A fitted model's guesses for possibly hypothetical materials (not calculations)

ML-r²SCAN+U run on triclinic Mg2PtVO6 in P1, triclinic finished: hole mass = 4 m_0
ML-r²SCAN+rVV10 run on monoclinic C10H11ClO in P2_1, monoclinic finished: hole mass = 8 m_0
ML-r2SCAN run on trigonal Ag2HfF8 in P-3m1, trigonal finished: hole mass = 1.3 m_0
ML-r²SCAN+rVV10 run on orthorhombic Ag2CdSnSe2S2 in Fmm2, orthorhombic finished: hole mass = 0.6 m_0
ML-r²SCAN+rVV10 run on monoclinic AgAl2SbTe2 in C2, monoclinic finished: hole mass = 0.5 m_0
ML-r²SCAN+rVV10, without spin-orbit coupling, averaged at 300 K, over all directions run on orthorhombic CoNiMo2C2S8F4 in Pnnm, orthorhombic finished: average hole effective mass = 4 m_0
ML-r²SCAN+rVV10 run on RbNb4Br11 in P4/mbm finished: hole mass = 4 m_0
ML-r2SCAN run on CaMg5MnBeP10 in P21/m finished: hole mass = 1.0 m_0
ML-r2SCAN run on triclinic CsRb3Ru2F12 in P1, triclinic finished: hole mass = 46 m_0
ML-r²SCAN+rVV10 run on tetragonal BaCdF4 in I4_1/amd, tetragonal finished: hole mass = 5 m_0
ML-r²SCAN+rVV10 run on monoclinic K2RbNaPdCl8 in P2_1, monoclinic finished: hole mass = 8 m_0
ML-r²SCAN+rVV10 run on triclinic LaH15C21Cl8O5 in P-1, triclinic finished: hole mass = 10 m_0